InAlAs (43.75% In)/HgMgS (37.5% Hg) heterojunction, (001) orientation, at the in-plane lattice constant of GaSb
functional: ML-HSE06 with spin–orbit coupling
remark: this method failed a lab check
valence band step from Hg0.375Mg0.625S to In0.4375Al0.5625As: 1.07 eV

AlGaP (50% Al)/AlGaP (37.5% Al) heterojunction, (001) orientation, at the in-plane lattice constant of GaAs
functional: ML-HSE06 with spin–orbit coupling
remark: this method failed a lab check
valence band step from Al0.375Ga0.625P to Al0.5Ga0.5P: -0.08 eV

AlGaSb (68.75% Al)/InGaSb (6.25% In) heterojunction, (001) orientation, at the in-plane lattice constant of InAs
functional: ML-HSE06 with spin–orbit coupling
remark: this method failed a lab check
valence band step from In0.0625Ga0.9375Sb to Al0.6875Ga0.3125Sb: -0.32 eV

MgZnO (18.75% Mg)/AlGaN (56.25% Al) heterojunction, (0001) orientation, at the in-plane lattice constant of ZnO
functional: ML-HSE06 with spin–orbit coupling
remark: this method failed a lab check
valence band step from Al0.5625Ga0.4375N to Mg0.1875Zn0.8125O: 0.17 eV